Estimated by a model fitted to DFT

crystal; symmetry; case; theory; remark; result
monoclinic hafnium dioxide; P21/c; tungsten diffusing interstitially, 6+ charge state; ML-predicted HSE06 hybrid DFT; -; migration barrier 2.47 eV
monoclinic indium gallium zinc oxide; P2/m; hafnium atom occupying an indium lattice site neighboring a rhenium atom occupying a zinc lattice site (Hf_In–Re_Zn), alloy in an ordered configuration; estimated HSE06 hybrid DFT; -; binding energy (positive if they attract) (Hf_In(+1) + Re_Zn(+4) → Hf_In–Re_Zn(+5)) -1.02 eV
4H-carborundum; -; ruthenium atom occupying a carbon lattice site neighboring interstitial nitrogen (Ru_C–N_i); ML-estimated HSE06 hybrid DFT; shallow levels aren't counted; transition level above valence band (+3/+2) 0.65 eV
gallium monoarsenide; -; arsenic monovacancy neighboring interstitial lithium (V_As–Li_i); estimated HSE06 hybrid DFT; shallow levels aren't counted; transition level above valence band (0/-2) 1.24 eV